Estimated by a model fitted to DFT

Pt3Sn(111)–MoSi-terminated Mo3Si(001) interface | estimated r²SCAN+rVV10 (remark: this method has passed no lab check, and failed one on pairs that react) | interfacial cleavage energy: 3.73 J m-2